Estimates, from a fitted model

For each compound: ML-estimated electrical resistivity ρ [μΩ cm]; ML-estimated thermal conductivity [W/(m K)]; ML-estimated polycrystalline shear modulus [GPa]
YbPd4P2: 87 10 42
K2La2Si3: 145 1.5 21
Sr3SnN: 305 2.3 31
ErRu2Te2: 85 10 40
Nd2Ni2CS: 133 6.4 42
Mo4Mn2O: 122 10 90
YSiPd: 70 13 59
Er6CoS2: 165 1.5 34